crystal & space group & theory & remark & result \\
\hline
tetragonal Mo$_{2}$AuLiO$_{8}$ & I-4 & ML-r2SCAN shifted to the HSE06 gap & - & predicted E$_{onset}$ − E$_{g}$ 0.155 eV \\
orthorhombic AlZr$_{2}$Ho & Cmcm & ML-r2SCAN & - & figure of merit ρ$_{0λ}$ 18.6 ×10⁻¹⁶ Ω m² \\
triclinic C$_{13}$H$_{16}$N$_{2}$O$_{3}$ & P-1 & ML-HSE06 & - & predicted smallest direct gap 3.75 eV \\
tetragonal AlOsReSi$_{2}$ & I4mm & ML-r2SCAN shifted to the HSE06 gap & - & static refractive index n(0) 3.94 \\
monoclinic TiLi$_{4}$TeO$_{6}$ & C2 & ML-r2SCAN+U shifted to the HSE06 gap & - & predicted E$_{onset}$ − E$_{g}$ 0.199 eV \\
Rh(001) deposited on rock salt-type ZrC(110) & - & ML-r2SCAN+rVV10 & this method failed a lab check & equilibrium wetting angle θ$_{eq}$ 52 deg \\
tetragonal Ra$_{2}$IBrF$_{2}$ & P4mm & ML-r2SCAN shifted to the HSE06 gap + spin-orbit coupling & - & threshold energy for direct absorption of 10 per micrometer 6.31 eV \\
rhombohedral TiGa$_{2}$MgO$_{6}$ & R3 & ML-r2SCAN & - & predicted smallest direct gap 3.87 eV \\
orthorhombic TlRb$_{5}$Te$_{4}$ & Pmmn & ML-r2SCAN+rVV10 & - & cohesive energy E$_{c}$ 2.62 eV per atom \\
trigonal CaCu$_{4}$GeRu$_{5}$ & P3m1 & ML-r2SCAN & - & figure of merit ρ$_{0λ}$ 15.2 ×10⁻¹⁶ Ω m² \\
orthorhombic Rh$_{4}$IrFeLa$_{2}$ & Amm2 & ML-r2SCAN & - & average sound velocity 2.27 km/s \\
orthorhombic ThBaI$_{6}$ & Pmma & ML-r2SCAN & - & r2SCAN band gap without spin-orbit coupling 2.00 eV \\
orthorhombic Hf$_{3}$Zr$_{18}$In$_{4}$Si$_{4}$Ni$_{6}$ & Pmmm & ML-r2SCAN & - & interband ε$_{2}$ at 0.5 eV 76 \\
hexagonal BiRhSr & P6$_{3}$mc & ML-r2SCAN+rVV10 & - & D$_{calc}$ 8.45 g/cm³ \\
trigonal CrTi$_{3}$P$_{2}$B$_{2}$ & P3m1 & ML-r2SCAN & - & minimum plasma energy ħω_p 1.72 eV \\
orthorhombic PtTa$_{2}$Ti & Ama2 & ML-r2SCAN & - & reflectance at 550 nm 66.0 % \\